Machine-learning estimates, not calculations

ML-HSE06 gives the W–vacancy complex (W_Al–v_Al) in sapphire (alumina) (remark: shallow levels aren't counted) a (-/2-) CTL above the VBM of 4.71 eV.

estimated HSE06 predicts that interstitial Co next to interstitial Li in monoclinic ZrO2 (space group P21/c) has an association energy for Co_i[0] + Li_i[+] -> (Co_i-Li_i)[+] (isolated defects minus complex) of 0.16 eV.

ML-estimated HSE06 predicts that the Ga–Be complex (Ga_Si–Be_i) in zircon-type ZrSiO4 (remark: shallow levels aren't counted) has a (+/-) CTL above the VBM of 5.36 eV.

ML-HSE06 predicts that the In–Zr complex (In_Al–Zr_Al) in wurtzite aluminum nitride has an association energy for EF at the CBM (isolated defects minus complex) of 0.28 eV.

surrogate r2SCAN predicts that diffusion of Ga-site Sr via Ga vacancies in wurtzite gallium nitride (net charge -4) has a migration barrier of 2.53 eV.

ML-predicted HSE06 predicts that the Co–Li complex (Co_i–Li_i) in zincblende SiGe (ordered alloy) has an association energy for Co_i[0] + Li_i[+] -> (Co_i-Li_i)[+] (isolated defects minus complex) of 0.16 eV.

ML-r2SCAN predicts that Te interstitial migration in orthorhombic yttrium fluoride (doubly positive) has a migration barrier of 1.28 eV.

ML-HSE06 predicts that Cu on Ga's site next to Mg on Ga's site in zinc-blende GaAs (space group F-43m) has an association energy for Cu_Ga[2-] + Mg_Ga[-] -> (Cu_Ga-Mg_Ga)[3-] (isolated defects minus complex) of -0.55 eV.

ML-predicted HSE06 predicts that the Ba–K complex (Ba_Hf–K_i) in monoclinic hafnium oxide has an association energy for neutral pair from neutral constituents (isolated defects minus complex) of 4.52 eV.

ML-estimated HSE06 gives Ag interstitial migration in hexagonal lanthanum oxide (net charge 0) a migration barrier of 0.71 eV.

estimated HSE06 predicts that vanadium on a lattice site next to Zn on a lattice site in germanium-I has an association energy for neutral pair from neutral constituents (isolated defects minus complex) of 1.65 eV.

estimated r2SCAN gives diffusion of Si-site Cd via Si vacancies in 4H-silicon carbide (doubly negative) a migration barrier of 3.47 eV.

ML-estimated HSE06 predicts that diffusion of O-site S via O vacancies in wurtzite beryllium oxide (net charge 0) has a migration barrier of 5.22 eV.

ML-predicted r2SCAN predicts that Nb interstitial migration in bixbyite indium oxide (triply positive) has a migration barrier of 1.7 eV.

ML-r2SCAN predicts that Cr interstitial migration in rutile germanium dioxide (triply positive) has a migration barrier of 1.66 eV.

ML-r2SCAN predicts that Fe interstitial migration in zincblende zinc selenide (singly positive) has a migration barrier of 0.37 eV.

estimated HSE06 predicts that Ge on La's site next to Mn on La's site in rhombohedral LaAlO3 (space group R-3c) (remark: shallow levels aren't counted) has a (0/2-) CTL below the CBM of 1.73 eV.

ML-estimated HSE06 gives the Sc–Te complex (Sc_Hf–Te_O) in HZO (space group Pc) (ordered alloy) an association energy for Fermi level at the host's own trapped hole's level (isolated defects minus complex) of 1.85 eV.

ML-estimated HSE06 gives the Be–Ti complex (Be_Ga–Ti_Ga) in IGZO (space group P2/m) (ordered alloy) an association energy for Be_Ga[-] + Ti_Ga[+] -> (Be_Ga-Ti_Ga)[0] (isolated defects minus complex) of 0.53 eV.

estimated HSE06 gives the P–Si complex (P_Si–Si_O) in low quartz (silica) an association energy for EF at the CBM (isolated defects minus complex) of 1.12 eV.

surrogate HSE06 predicts that the Ag–Ni complex (Ag_Si–Ni_i) in silicon-I has an association energy for neutral pair from neutral constituents (isolated defects minus complex) of 0.8 eV.

estimated HSE06 predicts that the As–Li complex (As_O–Li_Mg) in magnesium oxide (space group Fm-3m) (remark: shallow levels aren't counted) has a (-/2-) CTL below the CBM of 2.76 eV.

ML-estimated HSE06 gives the Cl–Ge complex (Cl_C–Ge_C) in cubic diamond (carbon) (remark: shallow levels aren't counted) a (3+/2+) CTL above the VBM of 0.94 eV.

ML-HSE06 predicts that the Be–Fe complex (Be_Sn–Fe_i) in rutile tin dioxide (space group P42/mnm) has an association energy for Be_Sn[0] + Fe_i[2+] -> (Be_Sn-Fe_i)[2+] (isolated defects minus complex) of 2.92 eV.